Estimated by a model fitted to DFT

1. β-Ga2O3, Nb at a Ga site next to Ti in place of one Ga atom: estimated HSE06 fixed-charge binding energy for Nb_Ga(0) + Ti_Ga(0) → Nb_Ga–Ti_Ga(0) 0.03 eV
2. 3C-SiC, substitutional B on the Si site directly beside Bi occupying one Si site: ML-HSE06 binding energy, neutral complex from neutral partners 2.52 eV
3. rhombohedral LaAlO3 in R-3c, nearest-neighbour pair of the Ag_La substitutional defect and substitutional Ge on the La site: ML-estimated HSE06 energy released by the reaction Ag_La(-2) + Ge_La(+1) → Ag_La–Ge_La(-1) 0.6 eV
4. monoclinic ZrO2 in P21/c, N_i-O_i complex: surrogate HSE06 binding energy in the neutral charge state 1.22 eV
5. wurtzite GaN, N_i interstitial beside a Li atom occupying a Ga site: ML-HSE06 binding energy (Fermi level at the valence band's top) 3.63 eV
6. zinc-blende GaSb, Na on Ga's site next to interstitial Na: ML-HSE06 complex binding energy, Na_Ga(-2) + Na_i(+1) → Na_Ga–Na_i(-1) 0.73 eV
7. monoclinic HfO2 in P21/c, Mo_Hf-Y_Hf complex: ML-estimated HSE06 binding energy of the complex formed via Mo_Hf(-1) + Y_Hf(-1) → Mo_Hf–Y_Hf(-2) -0.19 eV
8. crystalline InGaZnO4, with Ga and Zn ordered in rows, Cd_Ga-Zn_Ga pair: surrogate HSE06 binding energy for all-neutral constituents 0.24 eV
9. MgO in Fm-3m, C on the O sublattice in the first coordination shell of Ca substituting for Mg: estimated HSE06 fixed-charge binding energy (q = -2) 0.21 eV
10. cubic Y2O3, nearest-neighbor pair of a Zn atom occupying an Y site and Sc on the Y site: ML-predicted HSE06 Fermi-level-dependent binding energy at the conduction band's bottom -0.02 eV
11. zinc-blende CdTe in F-43m, F on the Te sublattice next to an interstitial Li atom: ML-estimated HSE06 association energy for F_Te(+1) + Li_i(+1) → F_Te–Li_i(+2) -0.09 eV
12. zinc-blende GaAs, W on the Ga sublattice with Hf substituting for Ga as its nearest neighbour: ML-predicted HSE06 binding energy for all-neutral constituents 0.51 eV